{"formula": "Nb6Pd5Al", "sg": "Cmmm", "xc": "ML-r2SCAN", "lowest plasmon [eV]": 14}
{"formula": "YCa₅", "sg": "P4/mmm, tetragonal", "xc": "ML-r2SCAN", "lowest plasmon [eV]": 6}
{"formula": "BiSn₂Sr", "sg": "P4/mmm, tetragonal", "xc": "ML-r²SCAN+rVV10", "lowest plasmon [eV]": 13}
{"formula": "PtCa₆Nb", "sg": "P4/mmm, tetragonal", "xc": "ML-r2SCAN", "lowest plasmon [eV]": 9}
{"formula": "LaNi2Sb3", "sg": "Cmcm", "xc": "ML-r2SCAN", "lowest plasmon [eV]": 15}
{"formula": "TiCd₄S₅", "sg": "I4/m, tetragonal", "xc": "ML-r²SCAN+rVV10", "lowest plasmon [eV]": 6}
{"formula": "Al₃IrZr₂", "sg": "R-3m, rhombohedral", "xc": "ML-r2SCAN", "lowest plasmon [eV]": 18}
{"formula": "AuV₈", "sg": "P4₂/mnm, tetragonal", "xc": "ML-r2SCAN", "lowest plasmon [eV]": 12}
{"formula": "Cu₂Sn₂Sb", "sg": "C2/c, monoclinic", "xc": "ML-r²SCAN+rVV10", "lowest plasmon [eV]": 15}
{"formula": "Hf3Ag2Pd", "sg": "P-3m1", "xc": "ML-r2SCAN", "lowest plasmon [eV]": 13}
{"formula": "Nb₄LiC₅", "sg": "Immm, orthorhombic", "xc": "ML-r2SCAN", "lowest plasmon [eV]": 19}
{"formula": "Ni₃Co₃Ga₂In₂Ca", "sg": "I4/mmm, tetragonal", "xc": "ML-r2SCAN", "lowest plasmon [eV]": 14}
{"formula": "Ni₈Ge₂P", "sg": "Immm, orthorhombic", "xc": "ML-r2SCAN", "lowest plasmon [eV]": 19}
{"formula": "Ag7In2Ga2", "sg": "C2/m", "xc": "ML-r2SCAN", "lowest plasmon [eV]": 9}
{"formula": "Zn₄CoTa", "sg": "P6/mmm, hexagonal", "xc": "ML-r2SCAN", "lowest plasmon [eV]": 16}
{"formula": "CuSrGe₃", "sg": "Pm-3m, cubic", "xc": "ML-r2SCAN", "lowest plasmon [eV]": 14}